NaSbO₃–PbTi₀.₇₅Zr₀.₂₅O₃ heterointerface on NdGaO₃(001) by an ML model of a dielectric-dependent hybrid with spin–orbit coupling (remark: this method failed a lab check) → hole barrier from the first layer into the second -2.08 eV
β-Ga₁.₅Al₀.₅O₃–β-Ga₀.₇₅Al₁.₂₅O₃ heterointerface on β-Ga₂O₃(001) by an ML model of a dielectric-dependent hybrid with spin–orbit coupling (remark: this method failed a lab check) → hole barrier from the first layer into the second 0.21 eV